Surrogate-model predictions:

When Ba4PuAg5 [P4/mmm] is calculated with ML-r2SCAN meta-GGA, the reflectance (633 nm) is 33 %.

When orthorhombic Ca$_{2}$Ga$_{3}$Pt [Pmm2] is calculated with ML-r2SCAN meta-GGA, the reflectance (633 nm) is 59 %.

When orthorhombic Al$_{2}$LaSc [Pnma] is calculated with ML-r2SCAN meta-GGA, the reflectance (633 nm) is 56 %.

When tetragonal MgNiY$_{2}$ [P4/mmm] is calculated with ML-r2SCAN meta-GGA, the reflectance (633 nm) is 50 %.

When orthorhombic Ag$_{5}$Cd$_{7}$La [Imm2] is calculated with ML-r2SCAN meta-GGA, the reflectance (633 nm) is 74 %.

When hexagonal BiSr [P$\bar{6}$2m] is calculated with ML-r²SCAN+rVV10, the reflectance (633 nm) is 39 %.

When La2AuGe [Cmcm] is calculated with ML-r2SCAN meta-GGA, the reflectance (633 nm) is 49 %.

We ran ML-r2SCAN meta-GGA on orthorhombic CaGa$_{3}$Sr [Cmcm] and found that its reflectance (633 nm) is 52 %.

When triclinic Au$_{7}$Ga$_{16}$NbPt$_{7}$Sr$_{7}$ [P1] is calculated with ML-r2SCAN meta-GGA, the reflectance (633 nm) is 62 %.

When orthorhombic MoNbPt$_{6}$ [Pmm2] is calculated with ML-r2SCAN meta-GGA, the reflectance (633 nm) is 60 %.

When tetragonal CaIr$_{5}$Ti$_{4}$ [P4/mmm] is calculated with ML-r2SCAN meta-GGA, the reflectance (633 nm) is 51 %.

We ran ML-r2SCAN meta-GGA on orthorhombic IrRuTiYbZn [Imma] and found that its reflectance (633 nm) is 54 %.

We ran ML-r²SCAN+rVV10 on La4Y5Am3Ag6P18 [C2] and found that its reflectance (633 nm) is 40 %.

We ran ML-r2SCAN meta-GGA on V3O [Pm-3n] and found that its reflectance (633 nm) is 64 %.

We ran ML-r2SCAN meta-GGA on Hf4C2Sn [C2/m] and found that its reflectance (633 nm) is 48 %.

We ran ML-r2SCAN meta-GGA on cubic Fe$_{17}$Re$_{12}$ [I$\bar{4}$3m] and found that its reflectance (633 nm) is 61 %.

When orthorhombic Cu$_{2}$La$_{3}$Mg$_{9}$ [Immm] is calculated with ML-r2SCAN meta-GGA, the reflectance (633 nm) is 67 %.

When Nb2PdIn [Pmma] is calculated with ML-r2SCAN meta-GGA, the reflectance (633 nm) is 59 %.

When cubic MoPtTa$_{2}$ [Fm$\bar{3}$m] is calculated with ML-r2SCAN meta-GGA, the reflectance (633 nm) is 57 %.

When monoclinic Al$_{9}$Be$_{2}$Co$_{2}$Er$_{3}$Ni$_{3}$ [Pm] is calculated with ML-r2SCAN meta-GGA, the reflectance (633 nm) is 52 %.

When MgIn2Al [P4mm] is calculated with ML-r2SCAN meta-GGA, the reflectance (633 nm) is 91 %.

We ran ML-r2SCAN meta-GGA on Y14Nb5Fe7Ru21W4 [Pm] and found that its reflectance (633 nm) is 57 %.

We ran ML-r2SCAN meta-GGA on hexagonal C$_{4}$FeHf$_{8}$Mg$_{2}$Ni [P$\bar{6}$m2] and found that its reflectance (633 nm) is 50 %.

When hexagonal Hf$_{3}$P$_{2}$Sn [P6$_{3}$/mmc] is calculated with ML-r2SCAN meta-GGA, the reflectance (633 nm) is 58 %.

We ran ML-r2SCAN meta-GGA on orthorhombic NSnTi$_{3}$ [Cmmm] and found that its reflectance (633 nm) is 51 %.

When Ba6SbTe2I3 [P21/c] is calculated with ML-r²SCAN+rVV10, the reflectance (633 nm) is 10 %.

We ran ML-r2SCAN meta-GGA on orthorhombic Rh$_{5}$Ti$_{3}$ [Cmmm] and found that its reflectance (633 nm) is 58 %.

We ran ML-r2SCAN meta-GGA on orthorhombic CuGa$_{2}$InRh [Imm2] and found that its reflectance (633 nm) is 57 %.

When cubic AuInMgSc [F$\bar{4}$3m] is calculated with ML-r2SCAN meta-GGA, the reflectance (633 nm) is 48 %.

When tetragonal Hf$_{5}$In$_{2}$O$_{3}$ [P$\bar{4}$2m] is calculated with ML-r2SCAN meta-GGA, the reflectance (633 nm) is 52 %.

When orthorhombic B$_{24}$HfNb$_{8}$Pa$_{8}$Rh [Pma2] is calculated with ML-r2SCAN meta-GGA, the reflectance (633 nm) is 55 %.

We ran ML-r2SCAN meta-GGA on rhombohedral Al$_{2}$Pd$_{3}$ [R$\bar{3}$m] and found that its reflectance (633 nm) is 67 %.